crystal; space group; case; functional; phonon thermal conductivity parallel to c [W/mK]
LaCuW2O8; P-1; temperature: 300 K; ML-r2SCAN meta-GGA; 1.7
LaAlSe3; Pnma; at 300 K; ML-r²SCAN+rVV10; 1.7
BaLiBiS3; Cmcm; temperature: 300 K; ML-r2SCAN meta-GGA; 1.2
PuRhVF6; P312; temperature: 300 K; ML-r²SCAN+U; 4
La3(BO3)Se3; P-1; at 300 K; ML-r2SCAN meta-GGA; 1.9
GeSb2Se6; P1; temperature: 300 K; ML-r2SCAN meta-GGA; 0.6
LuInF6; Pmn21; temperature: 300 K; ML-r2SCAN meta-GGA; 2.4
SeAlS2; Cc; temperature: 300 K; ML-r2SCAN meta-GGA; 2.7